Properties predicted by machine learning (not simulated directly):

We ran ML-DD-RSH-CAM on a vacancy on the O sublattice (VO) in monoclinic C18Fe6F6N2O4 [P21/c] (remark: further charges may be stable) and found that its transition level above valence band (0/-1) is 2.47 eV.